Learned estimates of DFT results for real and hypothetical materials (not simulated directly).

We ran ML-r²SCAN on Sr2ZrSnO6 in P21/c and found that its vibrational free energy F$_{vib}$ at T = 298 K is 25 meV per atom.
We ran ML-r²SCAN on CuCa$_{4}$GeN$_{2}$ in Amm2 and found that its average speed of sound is 3.56 km/s.
We ran ML-r²SCAN on Na₇Th₂ZnInF₂₀ in R32, no. 155 and found that its electron effective mass in the ab plane is 0.77 m_0.
When lead cerium titanium oxide (Pb₄CeTiO₁₂) in Fdd2 is calculated with ML-r2SCAN+rVV10, the net spin moment is 0.000 μ_B/atom.
We ran ML-r²SCAN on NiLaAsO in P4/nmm and found that its abs(P(E$_{F}$)) is 6.6 %.
We ran ML-r²SCAN on Au$_{2}$Ru$_{2}$AgNiLa$_{9}$ in Pnma and found that its plasma frequency along the direction where it is highest is 2.01 eV.
When Hf–Co–B metallic glass (55 at.% Hf, 20 at.% Co and 25 at.% B) is calculated with ML-r²SCAN (remark: a learned potential made the glass), the average atomic coordination is 11.6.
We ran ML-r²SCAN on Ca3MgPd4 in R-3m and found that its ħω_p (intraband, unscreened) is 5.09 eV.
We ran ML-r2SCAN with spin–orbit coupling on Cu$_{2}$Ba$_{3}$Rb$_{2}$Sb$_{2}$S$_{10}$ in C2/m and found that its spin-splitting energy ΔE (VB) is 0.00 meV.
We ran ML-r2SCAN shifted to the HSE06 gap on SrPF$_{6}$H in R3m and found that its n$_{c}$(589 nm) is 1.40.
When Ga$_{3}$CoBa$_{2}$ in Cm is calculated with ML-r²SCAN, the Debye temperature (Θ$_{D}$) is 189 K.
When ZnPd$_{2}$Co$_{3}$Si$_{3}$ in P$\bar{6}$2m is calculated with ML-r²SCAN, the abs. cross section per particle volume (small sphere in water, 700–1350 nm) is 5.07 μm²/μm³.